orthorhombic Fe$_{3}$Os [Imm2]
functional: ML-r²SCAN
ε″ (interband, 1 eV): 46.0

tetragonal IrTi$_{2}$V$_{2}$ [I4/mmm]
functional: ML-r²SCAN
ε″ (interband, 1 eV): 46.8

CaCrGaNi4Sb6 [P-31m]
functional: ML-r²SCAN
ε″ (interband, 1 eV): 33.6

tetragonal GaLa$_{2}$Ni$_{4}$Zn$_{3}$ [P$\bar{4}$m2]
functional: ML-r²SCAN
ε″ (interband, 1 eV): 37.5

tetragonal Ga$_{5}$RhTi [P4/mmm]
functional: ML-r²SCAN
ε″ (interband, 1 eV): 23.1

Cu6ZnAl [I4/mmm]
functional: ML-r²SCAN
ε″ (interband, 1 eV): 10.4

tetragonal Al$_{2}$Pd$_{5}$U [I4/mmm]
functional: ML-r²SCAN
ε″ (interband, 1 eV): 29.1

La3Ga [Pmmn]
functional: ML-r²SCAN
ε″ (interband, 1 eV): 46.8